ML estimates (not first-principles results):

Compound & Symmetry & Method & n$_{max}$ − n$_{min}$ \\
\hline
AlO(OH) & I4/m & ML-PBE0, of the electrons alone, at long wavelengths & 0.024 \\
Ba$_2$CdGaSi$_2$PO$_{11}$ & P2/c & ML-HSE06, of the electrons alone, at long wavelengths & 0.025 \\
Cu$_2$Nb$_4$O$_{11}$ & P1 & ML-r2SCAN & 0.175 \\
Sn$_2$ThS$_6$ & P4$_2$/nmc & ML-r²SCAN and r²SCAN+rVV10 & 0.080 \\
Cs2RbNb3Se6 & P63/mmc & ML-r²SCAN and r²SCAN+rVV10 & 1.098 \\
Mg$_2$Sc$_2$HgO$_6$ & C2/m & ML-r2SCAN & 0.165 \\
PoTeSe & P$\bar{3}$m1 & ML-r²SCAN and r²SCAN+rVV10 & 1.487 \\
Cs2LiBF6 & P-1 & ML-r2SCAN & 0.006 \\
CaMo2O7 & P21/c & ML-HSE06 & 0.038 \\
Ca2TiO4 & Pbca & ML-HSE06 & 0.031 \\
ThLiAsO & P4/nmm & ML-r2SCAN & 0.489 \\
YCuVO$_5$ & Pbam & ML-HSE06 & 0.143 \\
MgMoO$_4$ & P4/mmm & ML-HSE06, of the electrons alone, at long wavelengths & 0.096 \\
AuSbB₆ & Cmce, orthorhombic & ML-HSE06 & 0.199 \\
CaAs2O6 & C2/m & ML-r²SCAN+U and HSE06 & 0.141 \\
MgNiCr$_4$S$_8$ & F$\bar{4}$3m & ML-HSE06 & 0.008 \\